Estimates, from a fitted model

# ML-estimated band gap [eV]; ML-estimated volume modulus [gigapascals]
Pb0.75Sr0.25O = 2.65 38
As2Se0.77S2.23 = 2.17 14
Rb3VO8 = 2.57 31
RbMg0.98Hg0.02Cl3 = 7.62 28
Sr0.1Mn0.9CO3 = 5.14 110
Zn0.5Ba0.5Ga4Se7 = 2.51 43
Cd0.75Hg0.25Cr2S4 = 1.52 100
Ag2Hf3Se7 (space group P2_1/m, No. 11) = 1.11 63